Output of a DFT surrogate for known or invented materials

Within ML-r2SCAN with HSE06 band edges, the MnSi/diamond(100) interface (remark: this method failed a lab check) is found to have an n-type Schottky barrier of 4.33 eV.

Within ML-r2SCAN+rVV10, Mg2Sn2As3P [C2] is found to have a mean κ$_{lat}$ at 300 K with no phonon–isotope scattering (r2SCAN phonon BTE) of 12.6 W/m·K.

the junction between YScO$_{3}$ and BaSn$_{x}$Ge$_{1-x}$O$_{3}$ (x = 0.5) grown on KNbO$_{3}$(001) was studied in an ML model of a dielectric-dependent hybrid + SOC (remark: this method failed a lab check), where its valence band offset ΔE$_{v}$ (positive if lower in BaSn$_{0.5}$Ge$_{0.5}$O$_{3}$) equals 0.22 eV.

A V$_\text{Hf}^{×}$ center in Na$_{2}$HfSe$_{3}$ [C2/m] (Hf-rich conditions) was studied in ML-r²SCAN, where its E$_{form}$ equals 7.69 eV.

The (10$\bar{1}$) face of SrCoF$_{6}$ [C2/m] was studied in ML-r2SCAN+U, where its γ$_{surf}$ equals 0.32 J m⁻².

Within ML-r²SCAN, Li8TlAsO10 [P4/nmm] is found to have an effective hole mass of 3.05 mₑ.

the junction between In$_{x}$Ga$_{1-x}$As (x = 0.9375) and In$_{x}$Al$_{1-x}$P (x = 0.8125) grown on InP(001) was studied in ML-HSE06 + SOC (remark: this method failed a lab check), where its conduction band offset ΔE$_{c}$ (positive if lower in In$_{0.9375}$Ga$_{0.0625}$As) equals 0.72 eV.

Within ML-r²SCAN, K$_{2}$GaH$_{3}$As$_{4}$O$_{14}$ [P2$_{1}$/c] is found to have an effective hole mass of 17.8 mₑ.